A fitted model's guesses for materials that may not exist (not calculations).

Q: What does ML-r²SCAN with HSE06's shift give for Sb43Se57 glass (remark: a learned potential made the glass; this method failed a lab check)?
A: The estimated Tauc gap is 1.23 eV.